| formula | symmetry | functional | result |
|---|---|---|---|
| (11$\bar{2}$0)-oriented Al$_{2}$CaAs$_{2}$O$_{7}$ surface | #167 | ML-DFT (r2SCAN) | E$_{vac}$ − E$_{VBM}$ 6.26 eV |
| ZrLi$_{4}$S$_{4}$ | #12 | ML-HSEsol | low-frequency dielectric constant 24.0 |